Estimates for ideal, clean interfaces

ML-r2SCAN+rVV10 gives Fm-3m Co2MnAl(100) on Im-3m Ta(100) a work of separation W_sep of 4.53 J m⁻². ML-r2SCAN+rVV10 predicts that P42/mnm IrO2(100) on Fd-3m TiW(111) [bcc (111)] has a work of separation W_sep of 6.76 J m⁻². ML-r2SCAN+rVV10 gives a Nb₃Sn(110) [Pm3̄n]/LiPd(101̄0) [P6̄m2] stack a work of separation W_sep of 3.72 J m⁻². ML-r2SCAN+rVV10 gives a Ni₂Ge(100) [Pnma]/IrGe(001) [Pnma] stack a work of separation W_sep of 2.64 J m⁻². ML-r2SCAN+rVV10 predicts that an Os(0001) coating on NiSi₂(110) (fluorite type) (remark: this method has passed no lab check, and failed one on pairs that react) has a work of separation W_sep of 4.23 J m⁻². ML-r2SCAN+rVV10 gives a RbAgO(110) [I4/mmm]/PrN(100) [Fm3̄m] stack a work of separation W_sep of 0.61 J m⁻². ML-r2SCAN+rVV10 predicts that a Pt₂Si(100) [I4/mmm]/MnGa(001) [P4/mmm] stack has a work of separation W_sep of 3.66 J m⁻². ML-r2SCAN+rVV10 gives Fm-3m PtSn2(110) on Cmc21 Ag2GeS3(100) (remark: this method failed a lab check: work of separation) a work of separation W_sep of 0.59 J m⁻². ML-r2SCAN+rVV10 predicts that an YMg(111) [Pm3̄m]/Th(100) [Fm3̄m] stack has a work of separation W_sep of 1.81 J m⁻². ML-r2SCAN+rVV10 predicts that a CuS₂(110) [Pa3̄]/Ni₃Si(110) [Pm3̄m] stack has a work of separation W_sep of 3.23 J m⁻². ML-r2SCAN+rVV10 gives Fm-3m Ag(111) on Pm-3m Sr3BiN(110) (remark: this method failed a lab check: work of separation) a work of separation W_sep of 0.84 J m⁻². ML-r2SCAN+rVV10 gives a RbF(100) [Fm3̄m]/TiNiSn(100) [F4̄3m] stack a work of separation W_sep of 0.55 J m⁻².